Crystal	Space group	Method	Long-wavelength index of refraction
C6H13Cl2MoO2OsS	P-1	ML-r2SCAN+rVV10 shifted to the HSE06 gap	1.91
Bi4Pt3Zr3	I-43d	ML-r2SCAN shifted to the HSE06 gap	5.31
Ac11H21NO7	P21	ML-r2SCAN+rVV10 shifted to the HSE06 gap	2.08
K2CaCuBr5	Cmc21	ML-r2SCAN+rVV10 shifted to the HSE06 gap	1.78
Fe4AgF14	P2_1/c	ML-r2SCAN+U shifted to the HSE06 gap	1.64
Na3VS4	P-43m	ML-r2SCAN+rVV10 shifted to the HSE06 gap	2.02
Fe5CrNb2O13	Pnma	ML-r2SCAN+U shifted to the HSE06 gap	2.34
Cu2Si2S5	Cmc2_1	ML-r2SCAN+rVV10 shifted to the HSE06 gap	2.49
Cd8ZnMg7O16	Pna2_1	ML-r2SCAN shifted to the HSE06 gap	1.91
CsInC2O6	C2/c	ML-r2SCAN shifted to the HSE06 gap	1.65
Tl8HSe2I5	P4/mnc	ML-r2SCAN+rVV10 shifted to the HSE06 gap	2.69
C5H16Br2MgO9P2	P-1	ML-r2SCAN+rVV10 shifted to the HSE06 gap	1.595
K2GeS6O21	P-3	ML-r2SCAN shifted to the HSE06 gap	1.557
AuRb2Br5	I4mm	ML-r2SCAN+rVV10 shifted to the HSE06 gap	2.60
CrPbCsCl6	P312	ML-r2SCAN+U+rVV10 shifted to the HSE06 gap	1.76
MgAgRbS2	C2/m	ML-r2SCAN+rVV10 shifted to the HSE06 gap	2.06